Estimated by a model fitted to DFT

[ML-predicted r2SCAN+rVV10] P-1 HfZrO4(001) [baddeleyite (001)] on P4/nmm Ba2OTe(001): work of separation = 0.9 J/m²
[ML-predicted r2SCAN+rVV10] Pt2Ge (10-11) (P-62m)/Ag3PS4 (100) (Pmn21) (remark: this method failed a lab check: work of separation): work of separation = 1.4 J/m²
[ML-predicted r2SCAN+rVV10] Nb (110) (Im-3m)/Ba3TiS5 (001) (I4/mcm) (remark: this method failed a lab check: work of separation): work of separation = 1.3 J/m²
[ML-predicted r2SCAN+rVV10] Pm-3m FeRh(111) on P-31c Ti6O(0001): work of separation = 4.3 J/m²
[ML-predicted r2SCAN+rVV10] RuSb2 (101) (Pnnm)/CaSe (100) (Fm-3m): work of separation = 0.6 J/m²
[ML-predicted r2SCAN+rVV10] Pm-3n V3Si(111) on P63/mmc Be(0001): work of separation = 3.6 J/m²
[ML-predicted r2SCAN+rVV10] Cu2CdSiTe4 (103) (I-42m)/LiBr (100) (Fm-3m): work of separation = 0.2 J/m²
[ML-predicted r2SCAN+rVV10] CuSe2 (101) (Pnnm)/KSnAs (10-10) (P63mc) (remark: this method failed a lab check: work of separation): work of separation = 0.8 J/m²
[ML-predicted r2SCAN+rVV10] Ta(110) on B-ended Mo2B(001) (CuAl2 structure) (remark: this method has passed no lab check, and failed one on pairs that react): work of separation = 5.6 J/m²
[ML-predicted r2SCAN+rVV10] Pm-3m HoMg(100) on R-3c Ni3C(10-14): work of separation = 4 J/m²
[ML-predicted r2SCAN+rVV10] NbAs (101) (I41md)/LaYO3 (001) (Pnma) (remark: this method failed a lab check: work of separation): work of separation = 2.1 J/m²
[ML-predicted r2SCAN+rVV10] I41/a CaWO4(112) on P-3m1 ZrSe2(0001): work of separation = 0.3 J/m²
[ML-predicted r2SCAN+rVV10] Ti5Si4 (100) (P41212)/KYS2 (0001) (R-3m) (remark: this method failed a lab check: work of separation): work of separation = 0.4 J/m²
[ML-predicted r2SCAN+rVV10] Cu3Al (021) (Pmmn)/KTbS2 (0001) (R-3m) (remark: this method failed a lab check: work of separation): work of separation = 0.4 J/m²
[ML-predicted r2SCAN+rVV10] SrCO3 (101) (Pnma)/HfO2 (100) (Pca21): work of separation = 1.2 J/m²
[ML-predicted r2SCAN+rVV10] PtIn2 (111) (Fm-3m)/LuIr2 (111) (Fd-3m): work of separation = 2.5 J/m²